Formula, Space group, Case, Theory, Remark, Result
AlNbO4, "C2/m, No. 12", "F_{O}, in the growth that favours it most", ML-r2SCAN with HSE06 band edges, further charges may be stable, E_form at the VBM (q = +1) -3.2 eV
Ti4CuSi4Ni4Pd3, "P4/mmm, No. 123", -, ML-DFT (r2SCAN), -, ε_2 at 1 eV excluding the intraband (Drude) term 34